Estimated by a model fitted to DFT

Formula & Symmetry & System & Functional & Remark & Transition level (5+/3+) above E$_v$ [eV] \\
\hline
monoclinic HfO2 & P21/c & Be on Hf's site next to N on O's site & ML-estimated HSE06 & shallow levels aren't counted & 0.5 \\